Estimated by a model fitted to DFT

When Cu2O(110) on top of Sc4C3(110) is calculated with ML-predicted r2SCAN+rVV10, the work of interfacial separation is 3.1 J/m2.

When Sr2GeSe4(100) on top of Rb3AuO(110) is calculated with ML-predicted r2SCAN+rVV10, the work of interfacial separation is 0.86 J/m2.

We ran ML-predicted r2SCAN+rVV10 on I41/amd Zr9S2(001) on Pm-3m Ni3Si(100) and found that its work of interfacial separation is 4.58 J/m2.

When Cs2TeCl6(100) on top of CdP2(100) is calculated with ML-predicted r2SCAN+rVV10, the work of interfacial separation is 0.27 J/m2.

When ThN(111) on top of Ta2AlC(0001) is calculated with ML-predicted r2SCAN+rVV10, the work of interfacial separation is 3.98 J/m2.

When Au(111)/α-silicon nitride-type Si3N4(10−10) is calculated with ML-predicted r2SCAN+rVV10 (remark: this method failed its lab check), the work of separation (WoS) is 1.57 J/m2.

We ran ML-predicted r2SCAN+rVV10 on Bi(0001)/SrMoO4(001) (remark: this method failed a lab check: a work of adhesion's change between two substrates) and found that its work of separation (WoS) is 0.28 J/m2.

When CaBr2(010) on top of RbNdO2(10-14) is calculated with ML-predicted r2SCAN+rVV10, the work of interfacial separation is 0.36 J/m2.

We ran ML-predicted r2SCAN+rVV10 on Co2B(110) on top of PtSi(011) and found that its work of interfacial separation is 4.28 J/m2.

When Pb2ZrTiO6(100) [perovskite (110)] on top of cubic CsPbBr3(110) is calculated with ML-predicted r2SCAN+rVV10, the work of interfacial separation is 0.93 J/m2.

We ran ML-predicted r2SCAN+rVV10 on P42/mnm IrO2(100) on Fd-3m LiGa(111) and found that its work of interfacial separation is 2.65 J/m2.

When Ni2Ge(100) on top of CaZnF4(001) is calculated with ML-predicted r2SCAN+rVV10 (remark: this method failed a lab check: work of separation), the work of interfacial separation is 0.67 J/m2.

When Zn2SnO4(010) [spinel (110)] on top of CuAlTe2(110) is calculated with ML-predicted r2SCAN+rVV10, the work of interfacial separation is 1.56 J/m2.

When V3Si(100) on top of TiW(100) [bcc (100)] is calculated with ML-predicted r2SCAN+rVV10, the work of interfacial separation is 4.84 J/m2.

When CoSi(111) on top of Ca(111) is calculated with ML-predicted r2SCAN+rVV10, the work of interfacial separation is 2.63 J/m2.

We ran ML-predicted r2SCAN+rVV10 on I4/mmm TiAl3(001) on I-42d CuPN2(101) (remark: this method failed a lab check: work of separation) and found that its work of interfacial separation is 3.41 J/m2.

We ran ML-predicted r2SCAN+rVV10 on Na(110)/NiGe(210) (remark: this method has passed no lab check, and failed one on pairs that react) and found that its work of separation (WoS) is 1.45 J/m2.

When YPt3(100) on top of ZnSb(010) is calculated with ML-predicted r2SCAN+rVV10 (remark: this method failed a lab check: work of separation), the work of interfacial separation is 2.75 J/m2.

We ran ML-predicted r2SCAN+rVV10 on V(110)/NiGe(111) (remark: this method has passed no lab check, and failed one on pairs that react) and found that its work of separation (WoS) is 4.03 J/m2.

When Fm-3m ZrO2(110) on I41/a CaZnF4(001) is calculated with ML-predicted r2SCAN+rVV10, the work of interfacial separation is 1.26 J/m2.

We ran ML-predicted r2SCAN+rVV10 on NbAs(001) on top of NiGe(001) and found that its work of interfacial separation is 3.63 J/m2.

We ran ML-predicted r2SCAN+rVV10 on ZrS(001) on top of Si2N2O(110) (remark: this method failed a lab check: work of separation) and found that its work of interfacial separation is 1.49 J/m2.

We ran ML-predicted r2SCAN+rVV10 on Ir(001)/MoB2(10−14) (remark: this method has passed no lab check, and failed one on pairs that react) and found that its work of separation (WoS) is 4.92 J/m2.

We ran ML-predicted r2SCAN+rVV10 on Nb(110)/Nb-terminated NbB2(0001) (remark: this method has passed no lab check, and failed one on pairs that react) and found that its work of separation (WoS) is 5.19 J/m2.

When Fm-3m ZrC(100) on Fm-3m YB12(100) is calculated with ML-predicted r2SCAN+rVV10, the work of interfacial separation is 3.04 J/m2.

We ran ML-predicted r2SCAN+rVV10 on Ti2O3(01-12) on top of ScB2(11-20) and found that its work of interfacial separation is 2.26 J/m2.

We ran ML-predicted r2SCAN+rVV10 on Ti3O(0001) on top of BaSi2O5(100) (remark: this method failed a lab check: work of separation) and found that its work of interfacial separation is 0.42 J/m2.

We ran ML-predicted r2SCAN+rVV10 on t-ZrO2(100) on top of RuSb2(110) and found that its work of interfacial separation is 0.79 J/m2.

We ran ML-predicted r2SCAN+rVV10 on Sr3V2O8(0001) on top of AlN(11-20) and found that its work of interfacial separation is 1.25 J/m2.

We ran ML-predicted r2SCAN+rVV10 on Au(111) on top of GdGaO3(110) (remark: this method failed a lab check: work of separation) and found that its work of interfacial separation is 0.81 J/m2.

We ran ML-predicted r2SCAN+rVV10 on Pb(111)/Y-terminated YB2(11−21) (remark: this method has passed no lab check, and failed one on pairs that react) and found that its work of separation (WoS) is 1.47 J/m2.

When Pm-3m LaPd3(100) on Im-3m Ta(110) is calculated with ML-predicted r2SCAN+rVV10, the work of interfacial separation is 4.66 J/m2.